These calculated values have been blurred a little, so none is exact.

The barrier height for holes going from the film to the substrate that approximate r2SCAN+rVV10 with HSE06 band edges assigns to the monoclinic Ga2O3 (100)/monoclinic Y2GeO5 (10-1) interface is 0.31 eV.
The metastable ε(+1/+2) − E_v for an interstitial H atom complexed with a N-on-O substitution in rutile germanium oxide, according to approximate r2SCAN, is -1.1 eV.
Method: approximate r2SCAN+rVV10; property: W_sep; structure: orthorhombic K2Se3 (100) on trigonal Te (10-10); value: about 0.3 J/m^2.
Checked the approximate HSE06 migration barrier along [0 1 0] for Fe hopping between interstitial positions in orthorhombic yttrium trifluoride (No. 62, triply positive, unpaired electrons: 5) and got about 1.65 eV.
We consider vacancy-assisted diffusion of substitutional Hf on Sn sites in rutile stannic oxide (No. 136, net charge -4) (remark: r2SCAN's barrier changed by -0.36 eV from the smaller supercell to the larger, so it may not be converged in the cell's size), for which the approximate r2SCAN migration barrier along [0 0 1] is 3.05 eV.
According to approximate HSE06 with spin–orbit coupling, the barrier height for holes going from the first layer to the second layer for In0.5625Al0.1875Ga0.25As/Al0.75Ga0.25As0.5625Sb0.4375 on InP(001) equals about -0.1 eV.
Question: For a Ti-on-Zr substitution complexed with a Ge-on-Zr substitution in m-zirconium oxide, what is the metastable E_c − ε(-1/0) in approximate HSE06? Answer: 1.09 eV.
Checked the approximate HSE06 association energy for neutral pair from neutral constituents (positive = bound) for an interstitial F atom complexed with a Ga-on-Zr substitution in baddeleyite (zirconium oxide) (remark: the host may rearrange around F_i(0); F_i can rearrange into a lower defect) and got 1.8 eV.
With approximate HSE06, the metastable E_c − ε(0/+1) for a N-site vacancy complexed with an O-on-N substitution in beta-trisilicon tetranitride (No. 176) is 4.2 eV.
In approximate HSE06, the ΔE_m for migration in the (0 0 1) plane associated with Mn hopping between interstitial positions in bulk 2H-tungsten disulphide (No. 194, net charge 0, unpaired electrons: 3) (remark: In r2SCAN, at the highest saddle, 1.0 electrons are in levels that lie above the host's conduction edge or under 0.15 eV below it, so they may be the host's, and the defect may not hold this charge there) is about 0.3 eV.
Estimated ε(-2/0) − E_v for a Sc-on-Hf substitution complexed with a N-on-O substitution in orthorhombic HfO2 (hafnium dioxide) (No. 29) (approximate HSE06): 2.53 eV.
